Machine-learning estimates for real and hypothetical materials

We ran ML-r2SCAN meta-GGA on Co6CrSiW4 [Amm2] and found that its free-carrier plasma frequency is 2.12 eV.
When Ga2ScZn6 [Immm] is calculated with ML-r2SCAN meta-GGA, the free-carrier plasma frequency is 5.31 eV.
We ran ML-r2SCAN+rVV10 on BiHfSn [P4/nmm] and found that its free-carrier plasma frequency is 4.48 eV.
We ran ML-r2SCAN meta-GGA on Mg4Pd3Ca8 [P-4m2] and found that its free-carrier plasma frequency is 3.50 eV.
When NaO4PtSr [C2/m] is calculated with ML-r2SCAN+U, the free-carrier plasma frequency is 1.04 eV.
We ran ML-r2SCAN, from the Fermi surface on InPd2 [I4/mmm] and found that its average plasma frequency ω_p is 7.14 eV.
We ran ML-r2SCAN meta-GGA on AlSeZr2 [Cmcm] and found that its free-carrier plasma frequency is 3.32 eV.
We ran ML-r2SCAN meta-GGA on VTi2In2 [P-3] and found that its r2SCAN plasma frequency is 1.87 eV.
We ran ML-r2SCAN meta-GGA on N2PTa4Te [P-6m2] and found that its free-carrier plasma frequency is 4.55 eV.
We ran ML-r2SCAN meta-GGA on AgLaSn [P63/mmc] and found that its free-carrier plasma frequency is 1.52 eV.
We ran ML-r2SCAN meta-GGA on Cd7Cu42V11W2Zr14 [R-3m] and found that its free-carrier plasma frequency is 1.82 eV.
When Mn3Sn [Pmmn] is calculated with an ML model of the bands' velocities (r2SCAN, with PBEsol's spin-orbit correction), the r2SCAN plasma frequency is 2.83 eV.
We ran ML-r2SCAN meta-GGA on CoCuTi4 [P4/mmm] and found that its free-carrier plasma frequency is 3.33 eV.
When Cr2Ir3NiRu2Sb4 [Cm] is calculated with ML-r2SCAN, from the Fermi surface, the average plasma frequency ω_p is 2.07 eV.
We ran ML-r2SCAN meta-GGA on HfAl4V3Fe4 [I4mm] and found that its free-carrier plasma frequency is 2.45 eV.
We ran ML-r2SCAN meta-GGA on C3Cr9Ge7Ho2Sc14 [R3m] and found that its free-carrier plasma frequency is 1.20 eV.
When AlAu6GaIn4LaPd4 [P3m1] is calculated with ML-r2SCAN meta-GGA, the free-carrier plasma frequency is 4.98 eV.
We ran ML-r2SCAN+rVV10, from the Fermi surface on Au21BiPd2Y14 [Pmmm] and found that its average plasma frequency ω_p is 3.47 eV.
We ran ML-r2SCAN meta-GGA on Ba2O6TiY [Fm-3m] and found that its free-carrier plasma frequency is 1.77 eV.
When La2Rh3Si4Ti [P-4m2] is calculated with ML-r2SCAN meta-GGA, the free-carrier plasma frequency is 3.35 eV.
We ran ML-r2SCAN meta-GGA on Mo5Ta7 [Cmmm] and found that its free-carrier plasma frequency is 6.68 eV.
When Zr3Ru3Ge2Si [P-62m] is calculated with ML-r2SCAN meta-GGA, the free-carrier plasma frequency is 3.90 eV.
When Al4Ni3 [I4/mmm] is calculated with ML-r2SCAN, from the Fermi surface, the average plasma frequency ω_p is 5.45 eV.
When Cu4MnSn3Sr2 [P-4m2] is calculated with ML-r2SCAN meta-GGA, the free-carrier plasma frequency is 3.81 eV.
When IrNi8Ti3 [P3m1] is calculated with ML-r2SCAN meta-GGA, the free-carrier plasma frequency is 2.17 eV.
We ran ML-r2SCAN meta-GGA on CrFe6Ti2 [C2/m] and found that its free-carrier plasma frequency is 3.30 eV.
When Ba12Bi6Cl6IS4 [Cm] is calculated with ML-r2SCAN+rVV10, the free-carrier plasma frequency is 1.71 eV.
When CoMnNiRh [F-43m] is calculated with ML-r2SCAN meta-GGA, the free-carrier plasma frequency is 5.57 eV.
We ran ML-r2SCAN meta-GGA on Ba2Cu2Zn3 [C2/m] and found that its free-carrier plasma frequency is 3.87 eV.
We ran ML-r2SCAN meta-GGA on B2Mn5SiW2 [P4/mbm] and found that its free-carrier plasma frequency is 2.57 eV.
When B2Mo2Ru5V [P4/mbm] is calculated with ML-r2SCAN meta-GGA, the free-carrier plasma frequency is 3.34 eV.
We ran ML-r2SCAN meta-GGA on La2MnC4 [Ibam] and found that its free-carrier plasma frequency is 1.78 eV.